* 1L Bi2Te3 in contact with RuAl(110): ML-r2SCAN+rVV10 ideal work of separation (unrelaxed) 2.33 J/m^2
* Sr20La4In6N5 (I41/amd), (103) surface: ML-r2SCAN vacuum work function 2.52 eV
* NiCo2Si2 (110) (P4/mbm): ML-r2SCAN+rVV10 γ_surf 2.33 J/m^2
* melt-quenched amorphous TeO2-Ta2O5-ZrO2 (molar ratio 70.5:15.6:13.9): ML-r2SCAN (remark: a learned potential made the glass) total dielectric constant (electronic + ionic) 20.9
* Sn4Ti4Y7LaC4 (P4mm): ML-r2SCAN E_f -0.76 eV per atom
* melt-quenched amorphous Ge40Se29Te24As7: ML-r2SCAN+rVV10 (remark: a learned potential made the glass) gravimetric density 4.96 g/cm³
* SrxCa1−xSnO3 (x = 0.5)/SrZrO3 heterostructure on a (001) KTaO3 substrate: an ML model of a dielectric-dependent hybrid + SOC (remark: this method failed a lab check) ΔE_c (SrZrO3 relative to Sr0.5Ca0.5SnO3) 1.48 eV
* NiGe–CdZnTe2(110) interface: ML-r2SCAN interfacial energy 1.14 J/m^2
* YCo3C (Pm-3m): ML-r2SCAN free-carrier plasma frequency 2.21 eV
* Sn3Te2Se (Cmc21): ML-r2SCAN+rVV10 (remark: without LO-TO splitting) top zone-centre optical mode 159 cm-1
* Gd3Li3Fr6SeI21 (P-1): ML-r2SCAN+rVV10 predicted E_gap 0.43 eV
* Zn4AgPt3Mg2 (P-4m2): ML-r2SCAN E_f -0.51 eV per atom
* Rh5Pt6Ir15Ni2Y8 (Amm2): ML-r2SCAN E_f -0.69 eV per atom
* Cd2Te3SeO10 (P1), interstitial H atom: an ML model of the study of a defect (r2SCAN, against HSE06's band edges) (remark: further charges may be stable) mid-gap defect formation energy in the most favourable chemical-potential limit 0.59 eV
* Mg2SiO4 (Pnma), N-for-O substitution, growth conditions giving the lowest defect formation energy: ML-r2SCAN with HSE06 band edges (remark: further charges may be stable) defect formation energy at mid-gap 2.10 eV
* BaU8O16 (P-421m): ML-r2SCAN E_f -3.58 eV per atom
* YB6(111)–Ta(110) interface: ML-r2SCAN+rVV10 (remark: this method failed a lab check) W_sep 3.57 J/m^2
* cubic NaBr(100)/trigonal PtS2(0001) interface: ML-r2SCAN+rVV10 (remark: this method failed a lab check) W_sep 0.26 J/m^2
* melt-quenched amorphous Ge40Se38As22: an ML model of a learned potential specific mass 4.65 g/cm³
* melt-quenched amorphous BaO-HfO2-Al2O3 (molar ratio 41.7:39.3:19): ML-r2SCAN+rVV10 (remark: a learned potential made the glass) gravimetric density 5.92 g/cm³
* Mg3TeSe2 (Cc), F-for-Se substitution: ML-HSE06 (remark: further charges may be stable) (+/0) thermodynamic transition level above the valence band edge 2.57 eV
* 1L MoS2 covered by a-Si0.6Hf0.4O1.71N0.19: ML-r2SCAN with hybrid band edges (remark: a learned potential made the glass; this method failed a lab check) conduction-band offset ΔE_c (Si0.6Hf0.4O1.71N0.19 relative to MoS2) 2.49 eV
* 1L WS2 in contact with Ag(110): ML-r2SCAN+rVV10 with HSE06 band edges (remark: this method failed a lab check) barrier height Φ_Bn 0.39 eV
* NbTiTh2Sb2 (Immm): ML-r2SCAN predicted E_gap 0.00 eV
* melt-quenched amorphous B2O3-Y2O3 (36 mol% Y2O3, balance B2O3): ML-r2SCAN+rVV10 (remark: a learned potential made the glass) energy of formation from the elements -3.09 eV per atom
* IrTe2–Ge(111) interface: ML-r2SCAN with HSE06 band edges (remark: this method failed a lab check) barrier height Φ_Bn 0.63 eV
* melt-quenched amorphous Zr57H27Si16 (density 2.224 g/cm³): ML-r2SCAN+rVV10 (remark: a learned potential made the glass) elastic modulus 111 GPa
* Sc3NbAs3Se (I4/mmm): ML-r2SCAN free-carrier plasma frequency 3.73 eV
* AgHf on amorphous ZrO2: ML-r2SCAN (remark: a learned potential made the glass) work of separation W_sep without relaxation 2.68 J/m^2
* Sc5Ge4 (100) (P4_12_12): ML-r2SCAN γ_surf 1.34 J/m^2
* W9BaSeO18 (Imma): ML-r2SCANh E_f -2.09 eV per atom
* ZrBaTeO6 (P-31c), 300 K: ML-r2SCAN+U lattice thermal conductivity without isotope scattering 3.9 W/(m·K)